# Neural-network predictions for possibly hypothetical materials

NiTiS2 (space group Pnma) by ML-r2SCAN → plasmonic quality −ε1/ε2 at 633 nm 0.00
CoCaGe4 (space group R-3m) by ML-r2SCAN → interband ε2 (2 eV) 23.2